compound & space group & case & functional & result \\
\hline
tetragonal AgCuHgSiS$_{4}$ & I-4, tetragonal & - & ML-r2SCAN & vibrational free energy (298 K) -20 meV/atom \\
CoGa2TiO6 & R3 & at 300 K & ML-r²SCAN+U & median free path (heat carriers) 45 nm \\
tetragonal ZnInTe & I-4m2, tetragonal & - & ML-r²SCAN+rVV10 & elastic constant (C13) 27 GPa \\
tetragonal CaAgF$_{4}$ & I4$_{1}$/a, tetragonal & - & ML-r²SCAN shifted to the HSE06 gap & refractive index at 589 nm 1.8 \\